{"formula": "La₂RhZn₄Ga₃", "sg": "P-4m2", "xc": "ML-r²SCAN", "ε2 at 5 eV excluding the intraband (Drude) term": 8.32}
{"formula": "Hf₂TiPbC", "sg": "P4/mmm", "xc": "ML-r²SCAN", "ε2 at 5 eV excluding the intraband (Drude) term": 10.5}
{"formula": "Mg₄IrSb", "sg": "P6₂22", "xc": "ML-r²SCAN", "ε2 at 5 eV excluding the intraband (Drude) term": 7.20}
{"formula": "Sr₂Pd₆CuSb", "sg": "C2/m", "xc": "ML-r²SCAN", "ε2 at 5 eV excluding the intraband (Drude) term": 3.93}
{"formula": "ZrTi₂SiCu₂Ga₃", "sg": "Amm2", "xc": "ML-r²SCAN", "ε2 at 5 eV excluding the intraband (Drude) term": 12.4}
{"formula": "PtCrO₄", "sg": "I4₁md", "xc": "ML-r2SCAN+U", "ε2 at 5 eV excluding the intraband (Drude) term": 9.0}
{"formula": "Y₂SrZn₆", "sg": "C2", "xc": "ML-r²SCAN", "ε2 at 5 eV excluding the intraband (Drude) term": 6.50}
{"formula": "TiAgZn6", "sg": "P-3m1", "xc": "ML-r²SCAN", "ε2 at 5 eV excluding the intraband (Drude) term": 6.63}